Formula	Method	Remark	Work of separation [J/m²]
Ta-ended TaN(10−12) (tungsten carbide structure) covered by Os(0001)	ML-r²SCAN+rVV10	this method failed a lab check	5.02